# Output of a DFT surrogate for known or invented materials

| Compound | Symmetry | Case | Theory | Remark | Result |
|---|---|---|---|---|---|
| Ni$_2$MgSrGe$_2$ | P-3m1 | - | ML-r2SCAN meta-GGA | probably metallic, and in good metals electrons carry most of the heat | glass limit of κ$_{lat}$ 0.87 W/(m·K) |
| amorphous Sn52Zn43Zr5 oxide | - | - | ML-r2SCAN+rVV10 | a learned potential made the glass | mean cation coordination number 5.29 |
| GaHf$_4$C$_2$Te | R-3m | - | ML-r2SCAN meta-GGA | - | lowest plasmon energy ħω_pl 19.0 eV |
| Mg4B6O12Se | I-43m | - | ML-r2SCAN meta-GGA | - | polaron effective mass m$_p$* (holes) 12.9 m0 |
| PdY$_6$Te$_5$ | Cmmm | - | ML-r2SCAN meta-GGA | - | real dielectric function ε$_1$(633 nm) 1.9 |
| Li$_4$GeO$_4$ (lithium orthogermanate) | Cmcm | iron on the lithium site (Fe$_{Li}$), in the growth that favours it most | ML-r2SCAN with HSE06 band edges | further charges may be stable | charge-state +2 formation energy (E$_F$ at the VB maximum) -3.97 eV |
| Ca2CuSi2 | C2/m | - | ML-r2SCAN meta-GGA | - | reflectivity at the bottom of the spectral dip 39.0 % |
| Au$_5$Al$_2$Nd$_5$Sr$_4$ | I4mm | - | ML-r2SCAN meta-GGA | - | Young's modulus of elasticity 44.1 GPa |
| Y2PdIn8 | P4/mmm | - | ML-r2SCAN meta-GGA | - | real dielectric function ε$_1$(633 nm) -10.9 |
| GaAs/Hg$_{0.5}$Cd$_{0.25}$Mg$_{0.25}$Se interface, pseudomorphic on GaSb(001) | - | - | ML-HSE06 with spin–orbit coupling | - | estimated energy gap of the first layer 0.288 eV |
| Ba2Pd5Mg | I4/mmm | - | ML-r2SCAN meta-GGA | - | Young's modulus of elasticity 67 GPa |
| MoBi$_8$Cr$_2$Zn | Pmm2 | - | ML-r2SCAN meta-GGA | - | lowest principal unscreened plasma frequency 1.67 eV |